Machine-learning estimates, not calculations

Q: What does ML-r²SCAN+rVV10 give for the Hf₂S(101̄2)/Ag(100) interface?
A: The ideal work of separation (W_sep) is 2.52 J/m2.

Task: estimate the ML-r²SCAN+rVV10 result for a La(001) coating on LiTaO₃(101̄0) (lithium niobate type) (remark: this method failed a lab check: a work of adhesion's change between two substrates).
Answer: separation work 1.54 J/m2

Q: What does ML-r²SCAN+rVV10 give for the NiAs(101̄0)/PdTe₂(0001) interface?
A: The ideal work of separation (W_sep) is 0.7 J/m2.

Task: estimate the ML-r²SCAN+rVV10 result for the In(101)/Ni₂B(101) interface.
Answer: ideal work of separation (W_sep) 2.67 J/m2

Task: estimate the ML-r²SCAN+rVV10 result for the YH₂(111)/LaCuO₂(011̄2) interface (remark: this method failed a lab check: work of separation).
Answer: ideal work of separation (W_sep) 1.28 J/m2

Task: estimate the ML-r²SCAN+rVV10 result for the La₂GeI₂(0001)/Mg₂Ge(111) interface.
Answer: ideal work of separation (W_sep) 0.44 J/m2

Q: What does ML-r²SCAN+rVV10 give for the Pd₂B(101)/Ti₅Te₄(100) interface?
A: The ideal work of separation (W_sep) is 1.15 J/m2.

Task: estimate the ML-r²SCAN+rVV10 result for the ZnSnAs₂(100)/Sr₃Sn₂O₇(100) interface.
Answer: ideal work of separation (W_sep) 0.92 J/m2

Task: estimate the ML-r²SCAN+rVV10 result for a Ta(110) coating on LaPO₄(001) (monazite type) (remark: this method failed a lab check: a work of adhesion's change between two substrates).
Answer: separation work 1.21 J/m2

Task: estimate the ML-r²SCAN+rVV10 result for the CoSb₃(110)/TmNiSb(110) interface.
Answer: ideal work of separation (W_sep) 2.19 J/m2

Q: What does ML-r²SCAN+rVV10 give for the ZnTiO₃(0001)/c-BN(111)A interface?
A: The ideal work of separation (W_sep) is 2.82 J/m2.

Task: estimate the ML-r²SCAN+rVV10 result for the AlP(110)/LiCoO₂(101̄4) interface.
Answer: ideal work of separation (W_sep) 1.19 J/m2